Every entry in this file is a machine-learned estimate of what the listed functional would return, not a calculated or measured result. Some random noise has been added.

Property: segregation energy per dopant atom; system: a single Au interstitial located at the Si(001)/Er2Pt boundary (remark: an idealized interface); surrogate r2SCAN value: -3.8 eV.
Entry for N substituting for Si in the first coordination shell of Pt at an interstitial site in SiGe (remark: all defects neutral): surrogate HSE06 defect-pair binding energy = about 0.8 eV.
Evaluating the relaxed separation work for K(110) on Ta-ended tungsten carbide-type TaN(0001) with 2.50 ML of Cl trapped beneath the film (remark: not checked against measurements) with surrogate r2SCAN gives about 0.0 J/m².
The entry for a single Fe adatom directly beside an adsorbed Mo atom in monolayer MoSe2 records the surrogate HSE06 binding energy (neutral pair relative to its separate neutral parts, positive if bound) as 2.14 eV.
The short answer is that the surrogate r2SCAN+rVV10 interfacial work of separation for the TiAl(101)/anti-CdI2-type Ta2C(01-12) interface with 8.8 atoms/nm² of N (remark: this method has passed no lab check, and failed one on pairs that react) is 3.1 J/m².
The value we adopt for the surrogate HSE06 binding energy (drop in energy from two distant neutral defects to one neutral pair) of SiGe, ordered as zinc blende (the real alloy is random) with an interstitial Li atom sitting right next to one B atom in place of a host Ge atom is about 1.0 eV.
[surrogate r2SCAN] The segregation energy for the As_Si substitutional defect at the interface between Ni3Ge and Si(001) (remark: an idealized interface) is -0.5 eV.
In this work, the binding energy (energy released when two neutral defects form a neutral pair) for Si with vanadium occupying one Si site sitting right next to substitutional P at the surrogate HSE06 level is about 1.4 eV.
Entry for a single Pt atom replacing In paired with Se occupying one O site at nearest-neighbour distance in In2O3: surrogate HSE06 binding energy (cost of moving the two defects far apart, all species neutral) = 0.34 eV.
For As occupying one Si site immediately neighbouring Re on the Si sublattice in SiGe, ordered as zinc blende (the real alloy is random) (remark: all defects neutral), the binding energy at the surrogate HSE06 level of theory is 1.41 eV.
With the surrogate r2SCAN functional, the bulk-to-interface segregation energy for the C_i defect at the boundary between SiGe(001) and a film of ZrGe (remark: an idealized interface) works out to about -2.4 eV.
Going by surrogate r2SCAN, the work of separation for Cu(111) in contact with Al2O3(0001) (corundum structure) across an interface containing Mn at a dose of 7.7e14 cm^-2 (remark: not checked against measurements) should be 1.60 J/m².
Here the binding energy (separated minus paired, all defects neutral) for BN (P63/mmc) containing a single Sc atom replacing B and the S-on-N substitution as nearest neighbours is given by surrogate HSE06 as about 2.4 eV.
For reference, the surrogate HSE06 defect-defect binding energy for Zn on the Al sublattice next to the Ti interstitial in AlN (P63mc) (remark: all defects neutral) is 5.4 eV.
In the surrogate HSE06 description of interstitial N immediately neighbouring substitutional Se on the O site in Sc2O3, the defect-pair binding energy (all species neutral, positive for attraction) is 0.6 eV.
Applied to the Pt(111)/TiO2(110) (rutile structure) stack with 0.42 ML of Al between the layers (remark: this method failed a lab check: a work of adhesion's change between two substrates), surrogate r2SCAN+rVV10 gives the relaxed separation energy per unit area as 2.68 J/m².
